Compound	Functional	Remark	Effective work function [eV]
film of W3Pd on amorphous SiO2	ML-r2SCAN meta-GGA	a learned potential made the glass; this method failed a lab check	4.3
crystalline MoSiN2 on amorphous Al2O3 with 7 O/nm² between them	ML-r2SCAN meta-GGA	a learned potential made the glass; this method failed a lab check	5.5
film of CaHf on amorphous Al2O3	ML-r2SCAN meta-GGA	a learned potential made the glass; this method failed a lab check	3.3
film of crystalline NiW on amorphous HfO2, interfacial oxygen 7 nm⁻²	ML-r2SCAN meta-GGA	a learned potential made the glass; this method failed a lab check	4.8
film of Rh3Co on amorphous ZrO2	ML-r2SCAN meta-GGA	a learned potential made the glass; this method failed a lab check	4.7
film of crystalline Nb3AlN4 on amorphous HfO2	ML-r2SCAN meta-GGA	a learned potential made the glass; this method failed a lab check	4.0
film of CuIr on amorphous Al2O3	ML-r2SCAN meta-GGA	a learned potential made the glass; this method failed a lab check	4.4
film of largely disordered AuZr on amorphous HfO2, interfacial oxygen 7 nm⁻²	ML-r2SCAN meta-GGA	a learned potential made the glass; this method failed a lab check	3.9
film of crystalline Cr3Pt on amorphous Al2O3, interfacial oxygen 4.5 nm⁻²	ML-r2SCAN meta-GGA	a learned potential made the glass; this method failed a lab check	5.0
film of CrZr on amorphous SiO2	ML-r2SCAN meta-GGA	a learned potential made the glass; this method failed a lab check	3.6
film of crystalline TiPd on amorphous HfSiO4, interfacial oxygen 2 nm⁻²	ML-r2SCAN meta-GGA	a learned potential made the glass; this method failed a lab check	4.2
film of crystalline MoN on amorphous HfO2, interfacial oxygen 4.5 nm⁻²	ML-r2SCAN meta-GGA	a learned potential made the glass; this method failed a lab check	5.1
film of Ru3Mn on amorphous Al2O3, interfacial oxygen 7 nm⁻²	ML-r2SCAN meta-GGA	a learned potential made the glass; this method failed a lab check	5.7
film of WGa on amorphous Al2O3	ML-r2SCAN meta-GGA	a learned potential made the glass; this method failed a lab check	4.1
film of crystalline TiZrN2 on amorphous Al2O3	ML-r2SCAN meta-GGA	a learned potential made the glass; this method failed a lab check	3.2
CaSr on amorphous Al2O3 with 4.5 O/nm² between them	ML-r2SCAN meta-GGA	a learned potential made the glass; this method failed a lab check	3.2
film of crystalline MoTiC2 on amorphous Al2O3	ML-r2SCAN meta-GGA	a learned potential made the glass; this method failed a lab check	4.2
film of La3Mn on amorphous Al2O3	ML-r2SCAN meta-GGA	a learned potential made the glass; this method failed a lab check	3.4
film of IrNb on amorphous HfO2	ML-r2SCAN meta-GGA	a learned potential made the glass; this method failed a lab check	4.0
film of IrCd on amorphous ZrO2	ML-r2SCAN meta-GGA	a learned potential made the glass; this method failed a lab check	4.0
film of crystalline BaIrN2 on amorphous HfO2	ML-r2SCAN meta-GGA	a learned potential made the glass; this method failed a lab check	3.8
film of Cr3Hf on amorphous Al2O3	ML-r2SCAN meta-GGA	a learned potential made the glass; this method failed a lab check	3.8
film of IrBe on amorphous SiO2	ML-r2SCAN meta-GGA	a learned potential made the glass; this method failed a lab check	4.3
film of crystalline Ir3YN4 on amorphous Al2O3	ML-r2SCAN meta-GGA	a learned potential made the glass; this method failed a lab check	4.3